ML-r²SCAN predicts that a neutral barium vacancy (VBa) in barium niobium nitride (Ba2NbN3) (C2/c, monoclinic) (Ba-rich) has a formation enthalpy of 5.4 eV. ML-r2SCAN with HSE06 band edges predicts that a bismuth self-interstitial (Bi_i) in Bi6ZnO15As2 (C2, monoclinic) (in the growth that favours it most) (remark: further charges may be stable) has a defect formation energy with EF halfway between the VBM and CBM of 2.2 eV.